Machine-learning estimates, not calculations

P63/mmc PdTe(10-10) on Ibam SiS2(010) was studied in ML-estimated r²SCAN+rVV10 (remark: this method failed a lab check: work of separation), where its interfacial work of separation equals 0.2 J/m². Within ML-estimated r²SCAN+rVV10, the hexagonal SrAg5 (10-10)/tetragonal CaO2 (001) interface (remark: this method failed a lab check: work of separation) is found to have an interfacial work of separation of 2.8 J/m². Within ML-estimated r²SCAN+rVV10, the monoclinic MoO2 (100)/hexagonal CuAlO2 (11-20) interface (remark: this method failed a lab check: work of separation) is found to have an interfacial work of separation of 1.7 J/m². the cubic Ba3SnO (100)/cubic ZrRh3 (110) interface was studied in ML-estimated r²SCAN+rVV10, where its interfacial work of separation equals 2.8 J/m². Within ML-estimated r²SCAN+rVV10, Be (0001) in contact with ruthenium diboride-type RuB2 (110) (remark: this method has passed no lab check, and failed one on pairs that react) is found to have an interfacial work of separation of 3.9 J/m². Cmcm SrSn(111) on P4/mmm CoPt(100) was studied in ML-estimated r²SCAN+rVV10, where its interfacial work of separation equals 2.6 J/m². Within ML-estimated r²SCAN+rVV10, R-3m KHoS2(0001) on Fd-3m Lu2Sn2O7(110) is found to have an interfacial work of separation of 0.7 J/m². Within ML-estimated r²SCAN+rVV10, the orthorhombic NiGe (101)/hexagonal YB2 (10-10) interface is found to have an interfacial work of separation of 4.1 J/m². Within ML-estimated r²SCAN+rVV10, P63mc MoN(10-11) on Cmcm HfTe5(021) is found to have an interfacial work of separation of 1.4 J/m².